Within ML-r2SCAN with HSE06's shift, amorphous Y11In24Te65 (remark: a learned potential made the glass; this method failed a lab check) is found to have an estimated Eg (Tauc) of 1.0 eV. Within ML-r2SCAN with HSE06's shift, amorphous As16Ge11Se36W37 (remark: a learned potential made the glass; this method failed a lab check) is found to have an estimated Eg (Tauc) of 1.9 eV. Within ML-r2SCAN with HSE06's shift, amorphous Si78B11Zr11 oxynitride with 30% N (remark: a learned potential made the glass; this method failed a lab check) is found to have an estimated Eg (Tauc) of 4.3 eV. Within ML-r2SCAN with HSE06's shift, amorphous Ti27.7Te5.7O66.7 (remark: a learned potential made the glass; this method failed a lab check) is found to have an estimated Eg (Tauc) of 3.8 eV. Within ML-r2SCAN with HSE06's shift, amorphous As52Bi35W7Sn6 oxide (remark: a learned potential made the glass; this method failed a lab check) is found to have an estimated Eg (Tauc) of 4.0 eV. Within ML-r2SCAN with HSE06's shift, amorphous Si–B–Al–O–N (27.3 at.% Si, 10.1 at.% B, 4.6 at.% Al, 20.9 at.% O and 37.1 at.% N) (remark: a learned potential made the glass; this method failed a lab check) is found to have an estimated Eg (Tauc) of 4.8 eV. Within ML-r2SCAN with HSE06's shift, amorphous Te18.5Ge10.6B5.1O65.8 (remark: a learned potential made the glass; this method failed a lab check) is found to have an estimated Eg (Tauc) of 3.9 eV. amorphous Sb32Bi39S29 was studied in ML-r2SCAN with HSE06's shift (remark: a learned potential made the glass; this method failed a lab check), where its estimated Eg (Tauc) equals 0.6 eV. Within ML-r2SCAN with HSE06's shift, amorphous Al68Mo32 oxynitride with 18% N (remark: a learned potential made the glass; this method failed a lab check) is found to have an estimated Eg (Tauc) of 3.6 eV. amorphous GeAsSbTe (atomic ratio Ge:As:Sb:Te = 28:21:8:43) was studied in ML-r2SCAN with HSE06's shift (remark: a learned potential made the glass; this method failed a lab check), where its estimated Eg (Tauc) equals 0.5 eV. Within ML-r2SCAN with HSE06's shift, amorphous Si52Al33La15 oxynitride with 39% N (remark: a learned potential made the glass; this method failed a lab check) is found to have an estimated Eg (Tauc) of 5.0 eV. Within ML-r2SCAN with HSE06's shift, amorphous SbSeS (atomic ratio Sb:Se:S = 33:64:3) (remark: a learned potential made the glass; this method failed a lab check) is found to have an estimated Eg (Tauc) of 1.2 eV. amorphous Ti47Nb28Hf25 oxide was studied in ML-r2SCAN with HSE06's shift (remark: a learned potential made the glass; this method failed a lab check), where its estimated Eg (Tauc) equals 4.1 eV. Within ML-r2SCAN with HSE06's shift, amorphous GeAsSbTe (atomic ratio Ge:As:Sb:Te = 37:21:13:29) (remark: a learned potential made the glass; this method failed a lab check) is found to have an estimated Eg (Tauc) of 0.4 eV. amorphous B22.6Si9.6Zr4.8O62.9 was studied in ML-r2SCAN with HSE06's shift (remark: a learned potential made the glass; this method failed a lab check), where its estimated Eg (Tauc) equals 6.2 eV. amorphous Ba–Sr–Al–O–N (28.7 at.% Ba, 14.3 at.% Sr, 10.1 at.% Al, 24.4 at.% O and 22.5 at.% N) was studied in ML-r2SCAN with HSE06's shift (remark: a learned potential made the glass; this method failed a lab check), where its estimated Eg (Tauc) equals 2.4 eV. amorphous La47Ca38Nb15 oxide was studied in ML-r2SCAN with HSE06's shift (remark: a learned potential made the glass; this method failed a lab check), where its estimated Eg (Tauc) equals 4.6 eV. amorphous Al28.8P5.8Sr3.8O61.5 was studied in ML-r2SCAN with HSE06's shift (remark: a learned potential made the glass; this method failed a lab check), where its estimated Eg (Tauc) equals 6.0 eV. amorphous Ti23.7Si6Ge3.7O66.7 was studied in ML-r2SCAN with HSE06's shift (remark: a learned potential made the glass; this method failed a lab check), where its estimated Eg (Tauc) equals 4.2 eV. amorphous AsSbTeSe (atomic ratio As:Sb:Te:Se = 5:25:6:64) was studied in ML-r2SCAN with HSE06's shift (remark: a learned potential made the glass; this method failed a lab check), where its estimated Eg (Tauc) equals 1.1 eV. amorphous Sr85Se15 oxide was studied in ML-r2SCAN with HSE06's shift (remark: a learned potential made the glass; this method failed a lab check), where its estimated Eg (Tauc) equals 3.8 eV. Within ML-r2SCAN with HSE06's shift, amorphous Sr31.4Ti7.2B6.3O55.2 (remark: a learned potential made the glass; this method failed a lab check) is found to have an estimated Eg (Tauc) of 4.5 eV. amorphous Mg21.7Al17.9W3O57.4 was studied in ML-r2SCAN with HSE06's shift (remark: a learned potential made the glass; this method failed a lab check), where its estimated Eg (Tauc) equals 4.7 eV. amorphous Ta51Ti31Zr18 oxide was studied in ML-r2SCAN with HSE06's shift (remark: a learned potential made the glass; this method failed a lab check), where its estimated Eg (Tauc) equals 4.3 eV.